Within ML-r2SCAN meta-GGA, CaBa₅Cs₄H₁₆ (I4/mmm) is found to have an estimated direct band gap of 2.34 eV.
Within ML-GGA-PBEsol, AlSc₂InO₆ (Pna2₁) is found to have an estimated direct band gap of 3.46 eV.
Ba₃CaSb₂W₄O₁₉ (R32) was studied in ML-r²SCAN+U, where its estimated direct band gap equals 3.40 eV.
TlGe₃Se₂ (C2/m) was studied in ML-r²SCAN+rVV10, where its estimated direct band gap equals 0.46 eV.
Within ML-r²SCAN+rVV10, CdAl₃Y₃Sr₆Te₁₆ (P1̄) is found to have an estimated direct band gap of 1.69 eV.
SrPo (Fm3̄m) was studied in ML-HSE06+D3, where its estimated direct band gap equals 2.55 eV.
CsAs₄O₆Cl (P6/mmm) was studied in ML-r²SCAN+rVV10, where its estimated direct band gap equals 4.21 eV.
Within ML-r2SCAN meta-GGA, ScAsSe₃ (Pnma) is found to have an estimated direct band gap of 0.90 eV.